Output of a DFT surrogate for possibly hypothetical materials (not simulated directly):

With ML-r2SCAN, we obtain for diamond(111) with an Au₃Cu overlayer an interfacial energy σ of 4.02 J m⁻². With ML-r2SCAN, we obtain for Mg₃Sc₆Zn₃Ir₅Au [P3m1, #156] a predicted band gap of 0.00 eV. With ML-r2SCAN, we obtain for Dy₂Ga₃Ge₃ [Pmmm, #47] a Drude plasma frequency of 6.81 eV. With ML-HSE06, we obtain for Li on Mg's site in MgSiN2 [Pna21] (remark: further charges may be stable) an E(0/1-) - E_VBM of 0.71 eV. With ML-r²SCAN+rVV10, we obtain for Rh(111) on top of Ga₂O₃(0001) (corundum type) (remark: this method failed a lab check) a work of separation of 1.46 J m⁻². With ML-r²SCAN+U, we obtain for Na₆VBPtO₇ [P6₃mc, #186] a valence-band hole effective mass of 11.3 m_e. With ML-evGW0, we obtain for KAg3Se2 [C2/m] a predicted band gap of 0.98 eV. Calculations on the (201̄) Sr₄CoNiB₄O₁₂ surface [C2/m, #12] with ML-r2SCAN yield a surface energy γ of 0.88 J m⁻².